formula	functional	remark	hole barrier from the first layer into the second layer [eV]
β-AlIn0.5Ga0.5O3/β-AlIn0.25Ga0.75O3 heterostructure, coherently strained to (−201)-oriented β-Al1.5Ga0.5O3	an ML model of a dielectric-dependent hybrid with spin–orbit coupling	this method failed a lab check	0.31
PbTiO3/BiScO3 heterostructure, coherently strained to (001)-oriented LaGaO3	an ML model of a dielectric-dependent hybrid with spin–orbit coupling	this method failed a lab check	0.17
β-Al0.75Ga1.25O3/β-AlGaO3 heterostructure, coherently strained to (010)-oriented β-Al0.25Ga1.75O3	an ML model of a dielectric-dependent hybrid with spin–orbit coupling	this method failed a lab check	0.03
β-AlIn0.25Ga0.75O3/β-Al1.5In0.5O3 on β-Al0.25In0.5Ga1.25O3(010)	an ML model of a dielectric-dependent hybrid with spin–orbit coupling	this method failed a lab check	0.18
KTa0.5Sb0.5O3/PbZr0.75Ti0.25O3 heterostructure, coherently strained to (001)-oriented YLuO3	an ML model of a dielectric-dependent hybrid with spin–orbit coupling	this method failed a lab check	-1.28
β-Al1.25Ga0.75O3/β-Al0.5Ga1.5O3 on β-Al1.25In0.5Ga0.25O3(−201)	an ML model of a dielectric-dependent hybrid with spin–orbit coupling	this method failed a lab check	-0.25
LaScO3/LaAl0.25Sc0.75O3 heterostructure, coherently strained to (001)-oriented AgTaO3	an ML model of a dielectric-dependent hybrid with spin–orbit coupling	this method failed a lab check	-0.02
BiScO3/SrHfO3 heterostructure, coherently strained to (001)-oriented KTaO3	an ML model of a dielectric-dependent hybrid with spin–orbit coupling	this method failed a lab check	1.28
NaTaO3/K0.5Na0.5TaO3 heterostructure, coherently strained to (001)-oriented KTaO3	an ML model of a dielectric-dependent hybrid with spin–orbit coupling	this method failed a lab check	0.00
β-Al1.25In0.25Ga0.5O3/β-Al1.25In0.5Ga0.25O3 heterostructure, coherently strained to (010)-oriented β-Al1.25In0.5Ga0.25O3	an ML model of a dielectric-dependent hybrid with spin–orbit coupling	this method failed a lab check	0.01
AgNbO3/K0.5Na0.5TaO3 on LSAT(001)	an ML model of a dielectric-dependent hybrid with spin–orbit coupling	this method failed a lab check	1.23
LaAlO3/YScO3 on Ca0.5Pb0.5HfO3(001)	an ML model of a dielectric-dependent hybrid with spin–orbit coupling	this method failed a lab check	0.10
SrTiO3/YScO3 heterostructure, coherently strained to (001)-oriented LaAl0.25Sc0.75O3	an ML model of a dielectric-dependent hybrid with spin–orbit coupling	this method failed a lab check	0.37
YScO3/NaSbO3 on BiScO3(001)	an ML model of a dielectric-dependent hybrid with spin–orbit coupling	this method failed a lab check	0.57
K0.5Ag0.5Nb0.5Sb0.5O3/KNbO3 heterostructure, coherently strained to (001)-oriented NdScO3	an ML model of a dielectric-dependent hybrid with spin–orbit coupling	this method failed a lab check	-0.12
La0.5Bi0.5Ga0.5Y0.5O3/BaSnO3 heterostructure, coherently strained to (001)-oriented NdScO3	an ML model of a dielectric-dependent hybrid with spin–orbit coupling	this method failed a lab check	1.57
β-Al0.75In0.25GaO3/β-Al1.25Ga0.75O3 heterostructure, coherently strained to (001)-oriented β-In0.25Ga1.75O3	an ML model of a dielectric-dependent hybrid with spin–orbit coupling	this method failed a lab check	0.16
PbTiO3/Ba0.5Ca0.5HfO3 heterostructure, coherently strained to (001)-oriented SrZr0.75Ti0.25O3	an ML model of a dielectric-dependent hybrid with spin–orbit coupling	this method failed a lab check	1.51
Ba0.5Ca0.5TiO3/LaAl0.5Sc0.5O3 heterostructure, coherently strained to (001)-oriented BaTiO3	an ML model of a dielectric-dependent hybrid with spin–orbit coupling	this method failed a lab check	0.25
BiInO3/BiAl0.5Y0.5O3 on SrZrO3(001)	an ML model of a dielectric-dependent hybrid with spin–orbit coupling	this method failed a lab check	0.27
KTaO3/KNb0.25Sb0.75O3 heterostructure, coherently strained to (001)-oriented PbZrO3	an ML model of a dielectric-dependent hybrid with spin–orbit coupling	this method failed a lab check	0.21
KTa0.5Nb0.5O3/PbTiO3 heterostructure, coherently strained to (001)-oriented LSAT	an ML model of a dielectric-dependent hybrid with spin–orbit coupling	this method failed a lab check	-1.34
La0.5Bi0.5Sc0.25Lu0.75O3/BaSnO3 on KNbO3(001)	an ML model of a dielectric-dependent hybrid with spin–orbit coupling	this method failed a lab check	1.79
PbTiO3/K0.5Na0.5SbO3 heterostructure, coherently strained to (001)-oriented KNbO3	an ML model of a dielectric-dependent hybrid with spin–orbit coupling	this method failed a lab check	1.57